Neural-network predictions for known or invented materials (not first-principles results):

## ScMgPd2 (Fm-3m)
ML-DFT-r2SCAN results
phonon-limited resistivity at 300 K: 9.6 μΩ cm

## Li2MgS2 (P42/nmc)
ML-DFT-r2SCAN results
electronic permittivity by r2SCAN: 3.66

## SrCaO2 (I41/amd), yttrium incorporated on the calcium sublattice
ML-r²SCAN with HSE06 band edges results
remark: further charges may be stable
transition level above valence band (+1/0): 5.03 eV

## amorphous As28Se44Si15Te13
ML-r²SCAN+D3 results
remark: a learned potential made the glass
formation energy: -0.13 eV/atom